# Values estimated by a neural network

crystal & space group & system & method & remark & result \\
\hline
AgSb$_3$Ga$_4$ & C2 & - & ML-r2SCAN meta-GGA & - & heat of formation -0.1 eV/atom \\
Sn$_2$CO$_2$ & R-3m & - & ML-r2SCAN+rVV10 & - & heat of formation -0.8 eV/atom \\
CuP$_{10}$ & P-1 & carbon at the phosphorus position, in the growth environment that most promotes this defect & ML-r2SCAN+rVV10 with HSE06 band edges & further charges may be stable & energy of defect formation with the Fermi level at the gap centre 1.9 eV \\
CrMgO$_4$ & Cmmm & - & ML-r2SCAN+U & - & predicted band gap E$_g$ 0.1 eV \\
MnNi2Ge3 & Imm2 & - & ML-r2SCAN meta-GGA & - & ħω_p 3.5 eV \\
YCoSn & Pnma & - & ML-HSE06 hybrid DFT & - & predicted band gap E$_g$ 0.0 eV \\
Mo5Ge2As2 & C2/m & - & ML-DFT (PBEsol) & - & heat of formation -0.2 eV/atom \\
AgCuZnSnSe$_4$ & I-4 & antimony at the tin position & ML-r2SCAN+rVV10 with HSE06 band edges & further charges may be stable & acceptor level (0/-1) above E$_v$ 0.8 eV \\